Cr$_{12}$Si$_{21}$Ge$_3$Au$_8$ [P2/m, monoclinic] by ML-r²SCAN -> product of resistivity and electron mean free path along the least favourable axis 118 ×10⁻¹⁶ Ω m²
NaSbF$_6$ [R-3, rhombohedral] by ML-HSE06 -> clamped-ion polarisability 6.19 Å³ per formula unit
Co$_2$LaN$_3$ [Imm2, orthorhombic] by ML-r²SCAN -> cohesive energy per atom 5.07 eV per atom
Sr3CuAs6Au2 [P31m] by ML-r²SCAN -> imaginary part of the dielectric function at 633 nm 9.6
Mg$_4$Cu$_3$Te$_6$As$_5$S [C2/c, monoclinic] by ML-r²SCAN+rVV10 -> transverse acoustic velocity 2.02 km/s
Pd$_3$AlZn$_2$ [P4/mmm, tetragonal] by ML-r²SCAN -> electronic DOS g(E$_F$) 0.337 per eV per atom
Ca2WO5 [Pnma], (101) surface by ML-r²SCAN -> estimated surface electronic gap 2.97 eV
SbNbRh [P4/nmm, tetragonal] by ML-r²SCAN -> density of electronic states at ε$_F$ 0.576 per eV per atom
Pd5Pt2Cu4 [C2/m] by ML-r²SCAN -> intensity reflection coefficient at 633 nm 69.3 %
BaMg$_4$Sn$_2$PbSe$_{10}$ [Cm, monoclinic], magnesium vacancy (V$_{\mathrm{Mg}}$), at the chemical potential limit most favorable to the defect by ML-r²SCAN with HSE06 band edges (remark: further charges may be stable) -> formation energy in the 0 charge state with the Fermi level at the valence band maximum 1.54 eV
La$_6$SbS$_5$ [C2/m, monoclinic] by ML-r²SCAN+rVV10 -> smallest principal plasma frequency 3.53 eV
BaTa3Se6 [P63/mcm] by ML-r²SCAN+rVV10 -> ρλ 44.1 ×10⁻¹⁶ Ω m²